All values below are estimates from a machine-learned model of what the named method would give, not calculations or measurements. Some random noise has been added.

The table lists the ML-estimated r2SCAN work of adhesion (energy per area to part the interface into relaxed surfaces, leaving the impurity where the energy is lower) for Cd(0001) deposited over sulfur at 12.3 atoms per nm² on NiGe(111) (remark: not checked against measurements) as 0.72 J m-2.
Going by ML-estimated HSE06, the binding energy (positive if they attract) (between neutral defects) for interstitial Nb next to interstitial Ti in diamond-cubic Ge (Fd-3m) should be 1.2 eV.
The predicted pairing energy (neutral defects, positive = bound) for a vacancy of Ge next to interstitial Ru in zinc-blende SiGe (F-43m, an ordered alloy), using ML-estimated HSE06, is about 3.9 eV.
Note that the ML-estimated r²SCAN+rVV10 relaxed separation energy per unit area for TiSi(001) covered first with a sheet density of 1.1e15 boron atoms per cm² and then with Ga(010) (remark: this method has passed no lab check, and failed one on pairs that react) is about 2.00 J m-2.
For the Nb3Ge/Si(111) interface with the arsenic-on-Si substitution (remark: an idealized interface), we find the ML-estimated r2SCAN energy of segregation (dopant at the optimal interface site minus dopant in the semiconductor) to be about -1.6 eV.
Checked the ML-estimated r2SCAN interface segregation energy (lowest-energy interface site minus semiconductor bulk site) for a substitutional zinc atom located at the Si(100)/NbAl3 boundary (remark: an idealized interface) and got -1.6 eV.
Using ML-estimated HSE06, we find that the binding energy of the added interstitial for a single iron interstitial trapped by the dopant-decorated vacancy Mg2V in diamond cubic silicon (remark: all defects neutral) is 1.74 eV.
ML-estimated HSE06 predicts the interstitial trapping energy for the complex formed when the hafnium interstitial joins the vacancy-dopant cluster BV in germanium (remark: all defects neutral) to be about 4.4 eV.
Checked the ML-estimated r2SCAN segregation energy per atom (most stable interface position minus a position inside the semiconductor) for antimony at a site normally held by Si at the Si(111) face beneath a layer of Nb3Ga (remark: an idealized interface) and got -0.94 eV.
Result for Ni(111)/corundum-type Ga2O3(0001) with nitrogen at a coverage of 0.15 ML between film and substrate (remark: this method failed a lab check: a work of adhesion's change between two substrates), ML-estimated r²SCAN+rVV10 level, relaxed separation work: 1.0 J m-2.
The binding energy (positive if they attract) (between neutral defects) for Si on Ge's site next to Ti on Ge's site in diamond-cubic Ge (Fd-3m), according to ML-estimated HSE06, is 0.1 eV.
The ML-estimated r²SCAN+rVV10 functional places the relaxed interfacial work of separation for the Cr(110)/TiB(101) junction incorporating 2.9 atoms of sulfur per square nanometre (remark: this method has passed no lab check, and failed one on pairs that react) at 2.13 J m-2.
Within the ML-estimated HSE06 approximation, the binding energy (positive if they attract) (between neutral defects) for the complex formed by interstitial Ti and substitutional Te (Ti_i–Te_Si) in Si takes the value about 0.8 eV.
Q: What is the ML-estimated HSE06 pair binding energy (positive = bound) for neutral defects for Cd on Si's site next to Sr on Ge's site in zinc-blende SiGe (F-43m, an ordered alloy)? A: 1.8 eV.
Evaluating the interfacial work of separation (both surfaces relaxed, impurity retained by the one that binds it more strongly) for Ag(001) deposited over carbon at a dose of 1.0e15 cm^-2 on SnO2(101) (remark: this method failed a lab check: a work of adhesion's change between two substrates) with ML-estimated r²SCAN+rVV10 gives 0.92 J m-2.
For the interface between In(101) and YAlO3(100) containing zirconium at a dose of 1.1e15 cm^-2 (remark: not checked against measurements), the impurity-modified work of separation expected from ML-estimated r2SCAN is about 2.5 J m-2.
The entry for the ErBi (relaxed from COD 1539423)/Si(111) interface with hafnium at an interstitial site (remark: an idealized interface) records the ML-estimated r2SCAN interface segregation energy as -2.35 eV.
[ML-estimated HSE06] The binding energy of the complex (energy cost of separating the pair) for neutral defects for the (B<sub>Ge</sub> + Hf<sub>Ge</sub>) complex in α-Ge is 0.5 eV.
